According to ML-r²SCAN+U, BiMgMnO6 (No. 163) has a Debye-averaged speed of sound of 3.84 km s⁻¹.

At the ML-r2SCAN level, AgAuBPd3 (No. 191) shows a Debye-averaged speed of sound of 2.14 km s⁻¹.